Surrogate-model predictions

At the surrogate HSE06 level, a Si atom occupying a Hf lattice site adjacent to a Ni interstitial defect (Si_{Hf}–Ni_{i}) in monoclinic hafnium oxide (remark: shallow levels aren't counted) shows an acceptor ionization energy (0/-1) of 4.76 eV. According to surrogate HSE06, an Ag substitutional adjacent to the vacancy (Ag_{Si}–V_{Si}) in silicon (remark: shallow levels aren't counted) has an acceptor ionization energy (0/-1) of 0.41 eV.